Predictions of a model fitted to DFT for known or invented materials (not first-principles results)

formula, space group, theory, incompressibility [GPa]
Mn15Al5NiO37, "Cc, monoclinic", ML-r²SCAN, 198
Mg4CuIn, "C2/c, monoclinic", ML-r²SCAN, 46